Approximate values: calculated results with some random noise added.

Approximate PBE0 charge-state transition level (2+/+) referenced to the VBM for La on Hf's site next to Sr on Hf's site in HfZrO4 (Pc, an ordered alloy) (remark: the host may rearrange around La_Hf–Sr_Hf(+2); the host may rearrange around La_Hf–Sr_Hf(+1)): 0.9 eV.
Result for Pd(111) on an YF3(001) substrate, approximate r²SCAN+rVV10 with HSE06 band edges level, n-type Schottky barrier: 5.4 eV.
The approximate PBE0 data give the association energy for (Si_Zr-v_Zr)^4- formed from Si_Zr^0 + v_Zr^4- (energy released on pairing) for the (Si_Zr + v_Zr) complex in monoclinic ZrO2 (remark: Si_Zr–v_Zr(-4) may not be converged; v_Zr can rearrange into a lower defect) as about 2.6 eV.
The approximate r2SCAN number for the impurity transfer energy from bulk GaN to bulk Al0.25Ga0.75N of Te in place of N at the interface of Al0.25Ga0.75N on GaN(0001) (2.85×10¹⁴ per cm²) is about 0.3 eV.
The predicted E_v(InSe) - E_v(Sr2SnS4) for rhombohedral InSe(0001) on top of orthorhombic Sr2SnS4(010), using approximate r²SCAN+rVV10 with HSE06 band edges, is -0.19 eV.
The approximate HSE06 functional places the migration barrier for 3D diffusion for Ni_i diffusion in cubic BAs (F-43m, No. 216, zinc-blende, q = 0) at 0.94 eV.
In this work, the solute-vacancy binding energy (positive = attractive) for diffusion of copper-site aluminum via copper vacancies in Cu at the approximate r2SCAN level is about 0.05 eV.
The approximate r2SCAN prediction for the energy to transfer the dopant from the In0.5Ga0.5As interior to the interface of an interstitial hydrogen atom at the interface of In0.5Al0.5As grown on (001)-oriented In0.5Ga0.5As (1.44×10¹⁴ cm⁻²) is 0.0 eV.
Approximate r²SCAN+rVV10 with HSE06 band edges E_c(GaN) - E_c(Ba3As2O8) for cubic GaN(110) on top of rhombohedral Ba3As2O8(01-12): about -0.8 eV.
Evaluating the shift in the band lineup of Ge with respect to Si for Sn substituting for Ge or Si at the Ge/Si(001) heterointerface (1.69×10¹⁴ cm⁻²) with approximate HSE06 gives 0.0 eV.
Result for MAX-phase Ti2GaN(0001)/cuprite Cu2O(111) (remark: this method failed a lab check: a barrier's change between two metals on one substrate), approximate r²SCAN+rVV10 with HSE06 band edges level, n-type Schottky barrier: 0.81 eV.
